Estimates for ideal, clean interfaces

1. P63/mcm Hf5Ge3(10-10) on P63/mmc MoS2(0001): ML-r²SCAN+rVV10 (remark: this method failed a lab check: work of separation) work of separation 1.9 J/m²
2. BiOBr(001) (P4/nmm) on a SrHCl(001) (P4/nmm) substrate: ML-r²SCAN+rVV10 work of separation 0.5 J/m²
3. C2/c Ba2ZnO3(001) on Fd-3m ZnAl2O4(100): ML-r²SCAN+rVV10 work of separation 2.3 J/m²
4. RuB<sub>2</sub>(110) (Pmmn) on a K(100) (Im-3m) substrate: ML-r²SCAN+rVV10 work of separation 1.3 J/m²
5. Mo<sub>3</sub>B<sub>2</sub>(100) (P4/mbm) on a PdHg(111) (P4/mmm) substrate: ML-r²SCAN+rVV10 work of separation 3.2 J/m²
6. BaWO<sub>4</sub>(001) (I4<sub>1</sub>/a) on a NaHoS<sub>2</sub>(10-14) (R-3m) substrate: ML-r²SCAN+rVV10 work of separation 0.8 J/m²
7. Pd(001) on top of TiAl-terminated Ti<sub>3</sub>AlC(111): ML-r²SCAN+rVV10 (remark: this method has passed no lab check, and failed one on pairs that react) work of separation 5.2 J/m²
8. P4/mmm CoPt(101) on Fd-3m ZnGa2O4(110): ML-r²SCAN+rVV10 (remark: this method failed a lab check: work of separation) work of separation 1.2 J/m²
9. CaAg(010) (Cmcm) on a TaSi<sub>2</sub>(0001) (P6<sub>4</sub>22) substrate: ML-r²SCAN+rVV10 work of separation 2 J/m²
10. Pm-3n W(110) on P42/mnm FeGa3(101): ML-r²SCAN+rVV10 (remark: this method failed a lab check: work of separation) work of separation 4.4 J/m²
11. Sn(100) (I4<sub>1</sub>/amd) on an Au(100) (Fm-3m) substrate: ML-r²SCAN+rVV10 work of separation 1.9 J/m²
12. I41md TaAs(103) on Fm-3m Ag(111): ML-r²SCAN+rVV10 work of separation 1.5 J/m²